Surrogate-model predictions

formula  functional  remark  W_sep [J/m²]
Pm-3m SrHg(100) on Pm-3n Nb3Sn(100)  ML-predicted r2SCAN+rVV10  -  2.14
InN(101̄0) [P6₃mc] with a Sn(110) [I4₁/amd] overlayer  ML-predicted r2SCAN+rVV10  this method failed a lab check: work of separation  1.58